Estimates, from a fitted model

# ML-estimated bulk modulus B [GPa]; ML-estimated highest Γ-point phonon frequency [cm⁻¹]; ML-estimated mean atomic volume [Å³]
SmCrFeP4 | 127 450 15.7
V2Cd5O10 (P-1) | 98 850 13.4
SnPd2C | 142 650 14.7
YbSn2 | 53 160 26
PrScNbFeO7 | 166 800 12.2
Cu3Er2O5Cl2 | 81 690 14.8
SnPd6 | 174 210 15.3
Li0.03K0.97Br3 | 9.8 260 34
MgAu2C4N4 | 19.8 2300 17.8
Rb2SI6 | 13.5 260 40
MgHg4S5 | 57 360 24
Cd6Si5C2 | 77 680 18.4
F8S9 | 7.1 680 19.4
GaCuGe2 | 86 240 17.3
nickel(I) fluoride (NiF) | 104 390 10.9
K3Cd6Sb4As | 30.0 170 30
SrSn2 | 36.8 160 32
Re2Ni | 316 240 13.4
Zn(CO)2 | 61 1900 12.6
Zr2N3 | 222 720 11.0
K2SrS2O12H8 | 30.2 2700 11.7
Zr0.94Hf0.06Se2 | 36.0 250 25
Sr4TiPtO8 | 129 690 13.7
MgY2Te4 | 42.4 230 34
La0.4Ca0.6MnO3 | 168 700 11.0
CsErFe6S11 | 44.2 440 21
SnLa4O7 | 100 590 17.0
Hf2In3GaAg | 98 220 21
CuGe2As3 | 74 280 22
SiNiO3 | 141 1000 10.1
Fe3N2 | 194 660 9.6
Zr2CS0.9Se0.1 | 179 550 15.3